# Learned estimates of DFT results for possibly hypothetical materials (not calculations)

[ML-r²SCAN] a-Ga0.44Ti0.43Nb0.13O1.845 (remark: a learned potential made the glass): static dielectric constant = 19.1
[ML-r²SCAN] a-Ge32Se49Te19 (remark: a learned potential made the glass): static dielectric constant = 11.7
[ML-r²SCAN] glassy Pb₀.₅₄Ga₀.₂₃La₀.₁₂Zr₀.₁₁Ox (remark: a learned potential made the glass): static dielectric constant = 19.6
[ML-r²SCAN] a-Nb0.44Mg0.3B0.26OxNy (N/(N+O) = 0.06) (remark: a learned potential made the glass): static dielectric constant = 14.6
[ML-r²SCAN] a-N35Ta65 (2.072 g/cm3) (remark: a learned potential made the glass): static dielectric constant = 18.0
[ML-r²SCAN] a-Ga0.58Si0.26B0.1Y0.06O1.63 (remark: a learned potential made the glass): static dielectric constant = 8.5
[ML-r²SCAN] a-Si0.51Ba0.46Al0.03OxNy (N/(N+O) = 0.65) (remark: a learned potential made the glass): static dielectric constant = 13.5
[ML-r²SCAN] amorphous S47Mg40Se13 (remark: a learned potential made the glass): static dielectric constant = 9.9
[ML-r²SCAN] amorphous Si94Al4P2 oxide (remark: a learned potential made the glass): static dielectric constant = 3.86
[ML-r²SCAN] a-Zn0.44Sn0.32In0.13Y0.11O1.44 (remark: a learned potential made the glass): static dielectric constant = 15.3
[ML-r²SCAN] amorphous Ag78Ga18Ge4 oxide (remark: a learned potential made the glass): static dielectric constant = 15.9
[ML-r²SCAN] a-Si0.58C0.42 (2.299 g/cm3) (remark: a learned potential made the glass): static dielectric constant = 13.2
[ML-r²SCAN] glassy ZnSrOx (Zn:Sr = 68:32) (remark: a learned potential made the glass): static dielectric constant = 12.6
[ML-r²SCAN] amorphous Si54Ti24Al22 oxynitride with 54% N (remark: a learned potential made the glass): static dielectric constant = 11.2
[ML-r²SCAN] a-W0.6Ba0.31Al0.09O2.245 (remark: a learned potential made the glass): static dielectric constant = 10.0
[ML-r²SCAN] a-In0.86Sn0.08Ga0.06O1.54 (remark: a learned potential made the glass): static dielectric constant = 15.8